{"compound": "MgAlSbTe", "space_group": "Pca21", "method": "ML-r²SCAN+rVV10", "mean lattice thermal conductivity with one isotope of each element at 300 K by the Boltzmann equation in r2SCAN [W/(m K)]": 11}
{"compound": "monoclinic Rb3Ca2Tl3Ge4Te12", "space_group": "P21/c, monoclinic", "system": "temperature: 300", "method": "ML-r²SCAN+rVV10", "mean lattice thermal conductivity with one isotope of each element at 300 K by the Boltzmann equation in r2SCAN [W/(m K)]": 0.26}
{"compound": "ThZr3O8", "space_group": "I-42m", "system": "at 300 K", "method": "ML-DFT-r2SCAN", "isotopically pure lattice thermal conductivity [W/(m K)]": 2.7}
{"compound": "rhombohedral Sc3In3ZrSe8", "space_group": "R-3m, rhombohedral", "system": "at a temperature of 300 K", "method": "ML-r²SCAN+rVV10", "isotopically pure lattice thermal conductivity [W/(m K)]": 0.9}
{"compound": "zircon-type holmium vanadate", "system": "temperature: 300", "method": "ML-DFT-r2SCAN", "mean lattice thermal conductivity with one isotope of each element at 300 K by the Boltzmann equation in r2SCAN [W/(m K)]": 8}
{"compound": "triclinic Gd3NI6", "space_group": "P-1, triclinic", "system": "at a temperature of 300 K", "method": "ML-DFT-r2SCAN", "isotopically pure lattice thermal conductivity [W/(m K)]": 0.4}
{"compound": "rhombohedral AgYS2", "space_group": "R-3m, rhombohedral", "system": "at a temperature of 300 K", "method": "ML-DFT-r2SCAN", "isotopically pure lattice thermal conductivity [W/(m K)]": 1.7}
{"compound": "tetragonal ordered Hg0.5Zn0.5Te", "space_group": "I41/acd, tetragonal", "method": "ML-r²SCAN+rVV10", "mean lattice thermal conductivity with one isotope of each element at 300 K by the Boltzmann equation in r2SCAN [W/(m K)]": 0.7}
{"compound": "trigonal PbNdBi3Si3O13", "space_group": "P3, trigonal", "system": "temperature: 300", "method": "ML-DFT-r2SCAN", "mean lattice thermal conductivity with one isotope of each element at 300 K by the Boltzmann equation in r2SCAN [W/(m K)]": 0.9}
{"compound": "monoclinic InFe2Co2Sb8P", "space_group": "P21/c, monoclinic", "system": "at a temperature of 300 K", "method": "ML-DFT-r2SCAN", "isotopically pure lattice thermal conductivity [W/(m K)]": 5}
{"compound": "rhombohedral ordered Mg0.25Cd0.75Se", "space_group": "R32, rhombohedral", "system": "temperature: 300", "method": "ML-DFT-r2SCAN", "mean lattice thermal conductivity with one isotope of each element at 300 K by the Boltzmann equation in r2SCAN [W/(m K)]": 2.4}
{"compound": "rhombohedral Ag2Zn(CO3)2", "space_group": "R-3, rhombohedral", "system": "at a temperature of 300 K", "method": "ML-DFT-r2SCAN", "isotopically pure lattice thermal conductivity [W/(m K)]": 1.2}
{"compound": "orthorhombic Cd3Be2O5", "space_group": "Cmc21, orthorhombic", "method": "ML-r²SCAN+rVV10", "mean lattice thermal conductivity with one isotope of each element at 300 K by the Boltzmann equation in r2SCAN [W/(m K)]": 5}
{"compound": "orthorhombic NaVP2S6", "space_group": "Fdd2, orthorhombic", "system": "at a temperature of 300 K", "method": "ML-DFT-r2SCAN", "isotopically pure lattice thermal conductivity [W/(m K)]": 1.0}
{"compound": "tetragonal MgInAlO4", "space_group": "P4122, tetragonal", "system": "at a temperature of 300 K", "method": "ML-DFT-r2SCAN", "isotopically pure lattice thermal conductivity [W/(m K)]": 19}
{"compound": "monoclinic KSiAsTe", "space_group": "P21/c, monoclinic", "method": "ML-DFT-r2SCAN", "mean lattice thermal conductivity with one isotope of each element at 300 K by the Boltzmann equation in r2SCAN [W/(m K)]": 0.7}